Machine-learning estimates, not calculations

crystal  symmetry  case  theory  remark  result
α-Al2O3  -  N in interstitial configuration [+1]  surrogate HSE06  -  long-range migration barrier 2.96 eV
HfZrO4  Pc  Be on Zr's site next to interstitial Cr, an ordered alloy  surrogate HSE06  shallow levels aren't counted  (0/-1) level measured from the valence band maximum 3.54 eV
alpha-quartz SiO2  -  C on O's site next to interstitial O  ML-HSE06  shallow levels aren't counted  ε(-1/-2) − E_V 6.69 eV
SnO2  P42/mnm  Bi(i) with charge +1, rutile  estimated r2SCAN  -  migration energy 0.97 eV